Estimated by a model fitted to DFT

[ML-estimated HSE06] Si-I, 1NN complex of an extra Cl atom between lattice sites with interstitial Li (remark: shallow levels aren't counted): charge transition level (+2/+1) below the conduction band minimum = 0.47 eV
[ML-estimated HSE06] θ-Al2O3, C on O's site next to Mn on Al's site (remark: shallow levels aren't counted): transition level below conduction band (+2/+1) = 4.17 eV
[ML-predicted HSE06] monoclinic HfO2, As on the O site next to In on the Hf site: binding energy of the complex formed via As_O(0) + In_Hf(-1) → As_O–In_Hf(-1) = 0.48 eV
[ML-predicted HSE06] bixbyite In2O3 (space group Ia-3), Hf_In-Na_In complex (remark: shallow levels aren't counted): transition level above valence band (+2/+1) = 0.04 eV